Machine-learning estimates, not calculations

formula & symmetry & case & theory & remark & result \\
\hline
ZnO (zinc oxide) & - & O_{Zn}-Liᵢ pair & ML-HSE06 & shallow levels aren't counted & transition level ε(0/-) measured from the VBM 1.76 eV \\
4H-SiC & P6₃mc & B_{Si}-Naᵢ pair & ML-HSE06 & - & binding energy Eb (EF = Ev + Eg/2, positive if bound) 0.93 eV \\
tetragonal SrTiO3 & I4/mcm & Sn on Ti's site next to interstitial Cl & ML-estimated HSE06 & - & binding energy Eb (Fermi level at the host's own trapped hole's level, positive if bound) -0.08 eV \\
cubic Y2O3 & Ia-3 & N on O's site next to Zn on Y's site & surrogate HSE06 & - & binding energy Eb (N_{O}•••• + Zn_{Y}′ → (N_{O}-Zn_{Y})•••, positive if bound) 2.98 eV \\
beta-Si₃N₄ & - & Ag_{Si}-C_{N} pair & estimated HSE06 & - & binding energy Eb (Ag_{Si}′′ + C_{N}′ → (Ag_{Si}-C_{N})′′′, positive if bound) -0.36 eV \\
bixbyite In₂O₃ & - & Ba_{In}-Cuᵢ pair & estimated HSE06 & shallow levels aren't counted & transition level ε(2+/+) measured down from the CBM 1.98 eV \\
Ge & - & Zr_{Ge}-V_{Ge} pair & surrogate HSE06 & - & binding energy Eb (Zr_{Ge}× + V_{Ge}× → (Zr_{Ge}-V_{Ge})×, positive if bound) 1.26 eV \\
ZrO2 & P42/nmc & C migration by the interstitial mechanism, tetragonal, charge +4 & ML-r2SCAN & - & migration barrier 1.54 eV \\
wurtzite GaN & P63mc & Sc on Ga's site next to interstitial N & ML-HSE06 & - & binding energy Eb (EF = Ev + Eg/2, positive if bound) 0.21 eV \\
BN & F-43m & Pd diffusing interstitially, zinc-blende, q = 0 & ML-r2SCAN & - & migration barrier 1.04 eV \\
Si & - & Liᵢ-Mnᵢ pair & estimated HSE06 & - & binding energy Eb (EF = Ev + Eg/2, positive if bound) -0.04 eV \\
rutile SnO₂ & P4₂/mnm & Fe_{Sn}-Liᵢ pair & ML-HSE06 & - & binding energy Eb (neutral pair from neutral constituents, positive if bound) 0.17 eV \\
Cu₂O (copper oxide) & Pn-3m & In_{Cu}-Lu_{Cu} pair & ML-HSE06 & - & binding energy Eb (In_{Cu}× + Lu_{Cu}• → (In_{Cu}-Lu_{Cu})•, positive if bound) 0.24 eV \\
InGaZnO₄ (indium gallium zinc oxide) & P2/m & Fe_{In}-La_{Ga} pair, alloy with ordered site occupancy & ML-HSE06 & shallow levels aren't counted & transition level ε(+/0) measured from the VBM 0.5 eV \\
monoclinic HfO₂ & - & Si_{O}-Fᵢ pair & estimated HSE06 & shallow levels aren't counted & transition level ε(+/0) measured from the VBM 3.27 eV \\
beta-Ga₂O₃ & - & B_{Ga}-Zr_{Ga} pair & estimated HSE06 & - & binding energy Eb (neutral pair from neutral constituents, positive if bound) 0.19 eV \\